Estimated by a model fitted to DFT

surrogate hybrid DFT (HSE06) gives the N_O-Ti_Ge associate in quartz-type GeO2 (remark: shallow levels aren't counted) a (+2/+1) level's depth below the conduction band minimum of 4.03 eV.
ML-predicted hybrid DFT (HSE06) gives the Ga_Ti-C_i associate in anatase TiO2 in I4_1/amd (remark: shallow levels aren't counted) a (+1/0) level's depth below the conduction band minimum of 0.14 eV.
ML-estimated hybrid DFT (HSE06) predicts that the O_Ge-H_i associate in diamond-cubic Ge in Fd-3m (remark: shallow levels aren't counted) has a (+1/-1) level's depth below the conduction band minimum of 0.22 eV.
ML-predicted hybrid DFT (HSE06) gives the Mn_In-Ti_In associate in bixbyite In2O3 in Ia-3 (remark: shallow levels aren't counted) a (+3/+2) level's depth below the conduction band minimum of 2.34 eV.
surrogate hybrid DFT (HSE06) gives the In_Si-O_i associate in beta-Si3N4 in P6_3/m (remark: shallow levels aren't counted) a (0/-1) level's depth below the conduction band minimum of 4.86 eV.
ML-hybrid DFT (HSE06) predicts that the V_P-K_i associate in zinc-blende InP in F-43m (remark: shallow levels aren't counted) has a (+2/0) level's depth below the conduction band minimum of 0.56 eV.
ML-estimated hybrid DFT (HSE06) predicts that the Ta_Zn-Zr_Ga associate in InGaZnO4 in P2/m (an ordered alloy) (remark: shallow levels aren't counted) has a (+4/+3) level's depth below the conduction band minimum of 0.82 eV.
surrogate hybrid DFT (HSE06) predicts that the Ba_Hf-W_Hf associate in HfZrO4 in Pc (an ordered alloy) (remark: shallow levels aren't counted) has a (0/-1) level's depth below the conduction band minimum of 2.11 eV.